A fitted model's guesses (not calculations).

Crystal  Symmetry  Case  Functional  Remark  Result
orthorhombic BiRhO₃  No. 62  missing O atom (v(O))  ML-DD-RSH-CAM  further charges may be stable  E(-/0) - E_VBM 0.96 eV
trigonal Nb₃Ta₈C₇ (101̄6) surface  No. 164  -  ML-r2SCAN  -  workfunction 4.02 eV